Machine-learning estimates, not calculations

Task: estimate the ML-estimated r²SCAN+rVV10 result for Pnma BaI2(100) on Cmc21 Bi2SiO5(100).
Answer: separation work 0.79 J/m2

Task: estimate the ML-estimated r²SCAN+rVV10 result for BeTe(110) [F-43m] covered by SrRuO3(010) [Pnma] (remark: this method failed a lab check: work of separation).
Answer: separation work 0.86 J/m2

Q: What does ML-estimated r²SCAN+rVV10 give for P21/m ZrTe3(001) on Pnma SrRuO3(010)?
A: The separation work is 0.94 J/m2.

Task: estimate the ML-estimated r²SCAN+rVV10 result for the ZrSiO4(101)–Na(110) interface (remark: this method failed a lab check: a work of adhesion's change between two substrates).
Answer: ideal work of separation (W_sep) 1.04 J/m2

Q: What does ML-estimated r²SCAN+rVV10 give for Mo2GaC(0001) [P63/mmc] covered by HoS(100) [Fm-3m]?
A: The separation work is 2.49 J/m2.

Q: What does ML-estimated r²SCAN+rVV10 give for CuInSe2(110) [I-42d] covered by TaTe2(20-1) [C2/m] (remark: this method failed a lab check: work of separation)?
A: The separation work is 0.28 J/m2.

Task: estimate the ML-estimated r²SCAN+rVV10 result for Pm-3m ScAl3(110) on R-3c RhF3(10-14) (remark: this method failed a lab check: work of separation).
Answer: separation work 4.64 J/m2

Task: estimate the ML-estimated r²SCAN+rVV10 result for Fm-3m Rb2PtCl6(111) on Fm-3m PbF2(111).
Answer: separation work 0.36 J/m2

Task: estimate the ML-estimated r²SCAN+rVV10 result for KLaS2(10-14) [R-3m] covered by CoSi(110) [P213] (remark: this method failed a lab check: work of separation).
Answer: separation work 0.84 J/m2

Task: estimate the ML-estimated r²SCAN+rVV10 result for Pbca HfO2(010) on Fm-3m MnS(100).
Answer: separation work 1.81 J/m2

Q: What does ML-estimated r²SCAN+rVV10 give for Cu(111) [Fm-3m] covered by Al(111) [Fm-3m]?
A: The separation work is 2.99 J/m2.

Q: What does ML-estimated r²SCAN+rVV10 give for Ca2PI(0001) [R-3m] covered by Au(100) [Fm-3m] (remark: this method failed a lab check: work of separation)?
A: The separation work is 0.4 J/m2.